Machine-learning estimates, not calculations

α-quartz SiO2, Zn on the Si site beside substitutional P on the Si sublattice | ML-predicted HSE06 | binding energy (positive if they attract) (Fermi level at mid-gap): 2.47 eV
bulk 2H-WS2, complex of an Al_W substitution and a niobium atom occupying a tungsten site | ML-HSE06 | energy gain upon Al_W(-2) + Nb_W(-1) → Al_W–Nb_W(-3): -1.05 eV